Surrogate-model predictions

P63/mmc TiSe(10-10) on P-3m1 ZrSe2(0001) | ML-predicted r2SCAN+rVV10 (remark: this method failed a lab check: work of separation) | ideal work of separation (W$_{sep}$) 0.3 J/m2
P63/mmc Zr(10-10) on Fm-3m RbCl(100) | ML-predicted r2SCAN+rVV10 (remark: this method failed a lab check: work of separation) | ideal work of separation (W$_{sep}$) 0.58 J/m2
film of P6$_{3}$/mmc Lu(10$\bar{1}$0) on Im$\bar{3}$m W(110) | ML-predicted r2SCAN+rVV10 | ideal work of separation (W$_{sep}$) 3.92 J/m2
film of Pnma Ni$_{3}$B(001) on Pmn2$_{1}$ Cu$_{3}$PSe$_{4}$(110) | ML-predicted r2SCAN+rVV10 (remark: this method failed a lab check: work of separation) | ideal work of separation (W$_{sep}$) 2.23 J/m2
film of P4$_{2}$/mnm MoO$_{2}$(100) on P$\bar{3}$m1 ZrTe$_{2}$(0001) | ML-predicted r2SCAN+rVV10 | ideal work of separation (W$_{sep}$) 0.24 J/m2
film of F$\bar{4}$3m BeS(111)A on R$\bar{3}$m TlErS$_{2}$(0001) | ML-predicted r2SCAN+rVV10 | ideal work of separation (W$_{sep}$) 0.26 J/m2
film of P2$_{1}$/c MoO$_{2}$(100) on R3m NiS(11$\bar{2}$0) | ML-predicted r2SCAN+rVV10 | ideal work of separation (W$_{sep}$) 0.81 J/m2
film of Fm$\bar{3}$m Co$_{2}$FeSi(100) on I4$_{1}$/amd Mo$_{2}$N(001) | ML-predicted r2SCAN+rVV10 | ideal work of separation (W$_{sep}$) 4.1 J/m2